Estimates for ideal, clean interfaces

Formula, Functional, Remark, Work of separation [J/m²]
δ-UO3 (110) covered by tetragonal ZnGeAs2 (101), ML-predicted r²SCAN+rVV10, -, 0.79
Pm-3m Pd3Sn(110) on Pa-3 CoS2(100), ML-predicted r²SCAN+rVV10, -, 1.84
tetragonal CuGaS2 (110) covered by wolframite InNbO4 (110), ML-predicted r²SCAN+rVV10, -, 1.13
cubic BAs (111)A covered by fluorite CaF2 (111), ML-predicted r²SCAN+rVV10, -, 0.32
MoSi2-type TaNi2 (112) covered by hexagonal Hf (0001), ML-predicted r²SCAN+rVV10, -, 4.77
P63/mmc Mg(0001) on P63mc ZnO(0001)B, ML-predicted r²SCAN+rVV10, this method failed a lab check: work of separation, 2.32
P6/mmm YCu5(0001) on Fm-3m AcH2(110), ML-predicted r²SCAN+rVV10, -, 1.58
rock-salt LiF (100) covered by hexagonal BeO (10-10), ML-predicted r²SCAN+rVV10, -, 0.76